formula  space group  case  functional  result
Li2WO4·H2O  Cc  at 300 K  ML-DFT (r2SCAN)  lattice contribution to thermal conductivity in the isotopically pure limit 2.67 W/m-K
As6 Pt1 Si12  P-1, No. 2  temperature: 300  ML-DFT (r2SCAN)  isotopically pure average lattice thermal conductivity at 300 K (r2SCAN, BTE) 6.6 W/m-K